ML-r²SCAN predicts that a neutral C vacancy in MgB2C2 [I4/mcm] (C-rich) has a formation energy of 3.49 eV.